VAuIr (Cm)
functional: ML-DFT-r2SCAN
cohesive energy: 5.41 eV/atom

In6N2As3P (P1)
functional: ML-r²SCAN+rVV10
cohesive energy: 3.41 eV/atom

KZrF5 (C2/c)
functional: ML-DFT-r2SCAN
cohesive energy: 5.37 eV/atom

Sc2Ag2Bi3As (P4/nmm)
functional: ML-DFT-r2SCAN
cohesive energy: 3.30 eV/atom

CdSi(VO4)2 (I-4m2)
functional: ML-DFT-r2SCAN
cohesive energy: 5.51 eV/atom

KCr2PaO8 (C2/m)
functional: ML-DFT-r2SCAN
cohesive energy: 5.61 eV/atom

YGaZrO5 (Pbam)
functional: ML-DFT-r2SCAN
cohesive energy: 6.64 eV/atom

FeCo3Ni4Si4 (P63/mmc)
functional: ML-DFT-r2SCAN
cohesive energy: 5.02 eV/atom